Estimated by a model fitted to DFT

Within ML-predicted HSE06, S substituting for O in the first coordination shell of F substituting for O in α-Al2O3 (remark: shallow levels aren't counted) is found to have a +3/+2 level, VBM-referenced of 1.27 eV. Within ML-estimated r2SCAN, C_Si with a neighbouring V_Si in C54 TiSi2 is found to have a kinetic barrier to long-range diffusion of 0.95 eV. Cu interstitial in the +2 charge state in CdTe (F-43m) (zinc-blende) was studied in ML-estimated r2SCAN, where its migration barrier equals 0.43 eV. Within estimated HSE06, Be on Ga's site next to interstitial O in β-Ga2O3 is found to have an energy released by the reaction Be_Ga(+1) + O_i(+1) → Be_Ga–O_i(+2) of 1.12 eV.